Machine-learning estimates for known or invented materials:

With ML-r2SCAN with HSE06's shift, we obtain for amorphous Ge56Te18S26 (remark: a learned potential made the glass; this method failed a lab check) a predicted Tauc band gap of 0.47 eV. Calculations on non-crystalline Si$_{16.6}$P$_{8.9}$La$_{7.6}$O$_{66.9}$ with ML-r2SCAN with HSE06's shift (remark: a learned potential made the glass; this method failed a lab check) yield a predicted Tauc band gap of 6.76 eV. Calculations on non-crystalline Y$_{18.9}$W$_{13.2}$O$_{67.9}$ with ML-r2SCAN with HSE06's shift (remark: a learned potential made the glass; this method failed a lab check) yield a predicted Tauc band gap of 4.36 eV. Calculations on non-crystalline Zr$_{15.4}$Te$_{12.7}$Hf$_{5.4}$Si$_5$O$_{30.8}$N$_{30.8}$ with ML-r2SCAN with HSE06's shift (remark: a learned potential made the glass; this method failed a lab check) yield a predicted Tauc band gap of 2.84 eV. With ML-r2SCAN with HSE06's shift, we obtain for non-crystalline InSe$_3$ (remark: a learned potential made the glass; this method failed a lab check) a predicted Tauc band gap of 1.29 eV. Calculations on non-crystalline Si$_{24.4}$La$_{9.6}$Zn$_{1.4}$O$_{64.6}$ with ML-r2SCAN with HSE06's shift (remark: a learned potential made the glass; this method failed a lab check) yield a predicted Tauc band gap of 6.50 eV. Calculations on non-crystalline Ga$_{27.7}$Si$_{10.2}$O$_{62}$ with ML-r2SCAN with HSE06's shift (remark: a learned potential made the glass; this method failed a lab check) yield a predicted Tauc band gap of 3.94 eV. With ML-r2SCAN with HSE06's shift, we obtain for non-crystalline Si$_{16.3}$B$_{12.1}$Ge$_{4.5}$Li$_{4.9}$O$_{62.2}$ (remark: a learned potential made the glass; this method failed a lab check) a predicted Tauc band gap of 6.22 eV. With ML-r2SCAN with HSE06's shift, we obtain for non-crystalline Si$_{19.7}$Al$_{13.1}$Ca$_{10.9}$O$_{28.7}$N$_{27.6}$ (remark: a learned potential made the glass; this method failed a lab check) a predicted Tauc band gap of 4.86 eV. With ML-r2SCAN with HSE06's shift, we obtain for non-crystalline germanium-arsenic-antimony (36 at.% Ge, 3 at.% As and 61 at.% Sb) (remark: a learned potential made the glass; this method failed a lab check) a predicted Tauc band gap of 0.27 eV. With ML-r2SCAN with HSE06's shift, we obtain for non-crystalline hafnium-germanium-tellurium (25 at.% Hf, 22 at.% Ge and 53 at.% Te) (remark: a learned potential made the glass; this method failed a lab check) a predicted Tauc band gap of 1.19 eV. Calculations on amorphous Al89Mg11 oxide with ML-r2SCAN with HSE06's shift (remark: a learned potential made the glass; this method failed a lab check) yield a predicted Tauc band gap of 5.35 eV. Calculations on amorphous HfO₂-Y₂O₃-Ta₂O₅-ZrO₂ (15.7 mol% Y₂O₃, 15 mol% Ta₂O₅ and 11.8 mol% ZrO₂, balance HfO₂) with ML-r2SCAN with HSE06's shift (remark: a learned potential made the glass; this method failed a lab check) yield a predicted Tauc band gap of 5.02 eV. With ML-r2SCAN with HSE06's shift, we obtain for non-crystalline Hf$_{18.3}$Zr$_{11.1}$Si$_{6.4}$O$_{49.4}$N$_{14.8}$ (remark: a learned potential made the glass; this method failed a lab check) a predicted Tauc band gap of 3.87 eV. With ML-r2SCAN with HSE06's shift, we obtain for amorphous Sr66Hf21Pb8Sb5 oxide (remark: a learned potential made the glass; this method failed a lab check) a predicted Tauc band gap of 3.79 eV. Calculations on amorphous Ti78Co18Zn4 oxide with ML-r2SCAN with HSE06's shift (remark: a learned potential made the glass; this method failed a lab check) yield a predicted Tauc band gap of 3.93 eV. Calculations on amorphous Ta57Ga43 oxide with ML-r2SCAN with HSE06's shift (remark: a learned potential made the glass; this method failed a lab check) yield a predicted Tauc band gap of 4.86 eV. With ML-r2SCAN with HSE06's shift, we obtain for amorphous Si82Mg13B5 oxide (remark: a learned potential made the glass; this method failed a lab check) a predicted Tauc band gap of 7.06 eV. With ML-r2SCAN with HSE06's shift, we obtain for non-crystalline Zn$_{24.5}$W$_{10.1}$In$_{4.3}$O$_{61.2}$ (remark: a learned potential made the glass; this method failed a lab check) a predicted Tauc band gap of 3.70 eV. Calculations on non-crystalline germanium-antimony-selenium (15 at.% Ge, 39 at.% Sb and 46 at.% Se) with ML-r2SCAN with HSE06's shift (remark: a learned potential made the glass; this method failed a lab check) yield a predicted Tauc band gap of 0.75 eV. With ML-r2SCAN with HSE06's shift, we obtain for amorphous Ni51Ti23Ge14Al12 oxide (remark: a learned potential made the glass; this method failed a lab check) a predicted Tauc band gap of 4.20 eV. Calculations on amorphous La56Sr30Si14 oxynitride with 16% N with ML-r2SCAN with HSE06's shift (remark: a learned potential made the glass; this method failed a lab check) yield a predicted Tauc band gap of 3.37 eV. With ML-r2SCAN with HSE06's shift, we obtain for non-crystalline Al$_{24.2}$Bi$_{8.6}$Si$_{4.7}$B$_{1.6}$O$_{60.9}$ (remark: a learned potential made the glass; this method failed a lab check) a predicted Tauc band gap of 4.34 eV. Calculations on amorphous Ge13In14Se73 with ML-r2SCAN with HSE06's shift (remark: a learned potential made the glass; this method failed a lab check) yield a predicted Tauc band gap of 1.50 eV.